Rough figures, taken from calculations and perturbed at random.

At the approximate DFT (r2SCAN) level, the segregation energy from bulk Si for Cl_i at the Si0.75Ge0.25/Si(001) heterointerface (0.84×10¹⁴ per cm²) (remark: the alloy is an ordered stand-in) is about 0.0 eV.
As for substitutional C on the N site at the In0.25Ga0.75N/GaN(0001) interface (2.85×10¹⁴ per cm²), the ΔE_seg (GaN bulk → interface) with approximate DFT (r2SCAN) comes out at -0.2 eV.
Here the ΔE_seg (Al0.5Ga0.5As bulk → interface) for substitutional C on the As site at the Al0.5Ga0.5As/GaAs(001) interface (1.56×10¹⁴ per cm²) is given by approximate DFT (r2SCAN) as about -0.01 eV.
Property: segregation energy from bulk Ge; system: C in place of Ge or Si at the interface of Ge on Si(001) (1.69×10¹⁴ per cm²); approximate hybrid DFT (HSE06) value: -0.30 eV.
The ΔE_seg (InP bulk → interface) that approximate DFT (r2SCAN) assigns to As- or P-site Sb at the In0.5Al0.5As-on-InP(001) interface (0.72×10¹⁴ per cm²) is about 0.0 eV.
